Output of a DFT surrogate for real and hypothetical materials (not simulated directly)

## TaNi2Ga on Ge(110)
ML-r²SCAN with HSE06 band edges results
remark: this method failed a lab check
Ec − EF at the interface: 0.5 eV